crystal  symmetry  case  functional  remark  result
Rh(001) on LiYF4(112) (scheelite structure)  -  -  ML-r2SCAN+rVV10 with HSE06 band edges  -  Φ_Bn 4.52 eV
C13H9NO6  P-1  (111) surface  ML-DFT-r2SCAN  -  VBM depth below vacuum 6.05 eV
monolayer ZrSe3 on 1T-TaSe2  -  -  ML-r2SCAN+rVV10  -  ideal work of separation (unrelaxed) 0.30 J/m^2
Pb2LaYS4  P2/m  -  ML-DFT-r2SCAN  -  estimated band-gap energy 0.00 eV
bilayer Sr2AlO3Br  -  -  ML-r2SCAN+rVV10  this method failed a lab check  work of adhesion 0.325 J/m^2
CuSnTe2  P-3m1  -  ML-DFT-r2SCAN  -  plasma frequency 4.33 eV
ordered ZnI2.5Cl0.5(001) surface  P21/m  -  ML-DFT-r2SCAN  -  VBM depth below vacuum 6.27 eV
Y3PTe2  C2/c  -  ML-r2SCAN+rVV10  -  E_f -1.73 eV/atom
YSc2Al2  P4/mbm  -  ML-DFT-r2SCAN  -  plasma frequency 2.78 eV
CaLa2P2(110) surface  I4/mmm  -  ML-RPBE  -  E_ad of O using RPBE -2.64 eV
Mn4SnSiC2  P-6m2  -  ML-DFT-r2SCAN  -  estimated band-gap energy 0.00 eV
Ti6Nb2Ag12Se19  Cmmm  V_Se⁰ center, Se-rich chemical potentials  ML-DFT-r2SCAN  -  energy of formation 2.41 eV
Mn2SiF8  Fmmm  -  ML-r2SCAN+U  -  hole eff. mass 9.7 m0
GdSc3Ge2IrPt3  C2/m  -  ML-DFT-r2SCAN  -  bulk elastic modulus 140 GPa
RuAl(110)/WSSe monolayer (Se side down) contact  -  -  ML-r2SCAN+rVV10 with HSE06 band edges  this method failed a lab check  Φ_Bn 1.00 eV
CaDy2InSn2Pt  P4/mbm  -  ML-DFT-r2SCAN  -  electron-phonon resistivity at 300 K 53 μΩ cm
Be3TeSe2(01-12) surface  P-3m1  -  ML-DFT-r2SCAN  -  VBM depth below vacuum 5.44 eV
Ge in W at 400 K  -  -  ML-DFT-r2SCAN  -  free energy change per solute atom on segregation from the bulk to grain boundaries -1.52 eV
DyCuGe  Cmcm  (010) surface  ML-DFT-r2SCAN  -  chlorine adsorption energy calculated with the r²SCAN functional -2.76 eV
CsPd4S2(130) surface  Cmmm  -  ML-RPBE  -  surface formation energy 0.28 J/m^2
TaPd2/InGaAs2(001) contact  -  -  ML-r2SCAN with HSE06 band edges  this method failed a lab check  Φ_Bn -0.01 eV
YCuTeS  P21/c  H_Te center, growth conditions most conducive to defect formation  ML-r2SCAN with HSE06 band edges  further charges may be stable  formation energy for E_F in the middle of the band gap 2.19 eV
Ir(110)/α-In2Se3 monolayer (octahedral In down) contact  -  -  ML-r2SCAN+rVV10 with HSE06 band edges  this method failed a lab check  Φ_Bn -0.27 eV
Ni3P  Pmmn  Ni–P antisite pair, charge: 0  ML-DFT-r2SCAN  -  antisite pair formation energy (nearby sites) 2.51 eV